Estimates, from a fitted model

For each compound: ML-estimated formation enthalpy [eV/at.]; ML-estimated melting temperature [kelvins]; ML-estimated highest phonon frequency [meV]; ML-estimated thermal conductivity [W/(cm K)]; ML-estimated hardness [HV]
Ni2Pt = -0.09, 1733, 32.6, 0.9, 167
ReH4NS4 = -0.27, 543, 299, 0.021, 122
HfP1.7O0.3 [P4/nmm] = -1.36, 1818, 66.0, 0.056, 841
KSb5Pd2S10 = -0.44, 815, 45.1, 0.012, 117
CoAg2SnSe4 = -0.30, 971, 30.2, 0.0065, 174
Mn3As0.4P0.6 = -0.37, 1377, 49.1, 0.028, 666
BaSeS4 = -0.88, 865, 56.0, 0.010, 112
Ba5Ge8O21 = -2.45, 1538, 113, 0.028, 573